# A fitted model's guesses for materials that may not exist (not simulated directly)

[ML-r2SCAN meta-GGA] Al3RbCs2F12 (R-3m): electron mass (along c) = 0.5 m_e
[ML-r2SCAN meta-GGA] BaSr2Mg8Ge3Ru3 (Pm): interband ε2 (1 eV) = 24
[ML-r2SCAN+SOC] C13H16AgClS2 (P-1): conduction spin splitting coefficient α = 0.000 eV Å
[ML-r2SCAN meta-GGA] Ga5PdNiLa (Imm2): reflectance (550 nm) = 59 %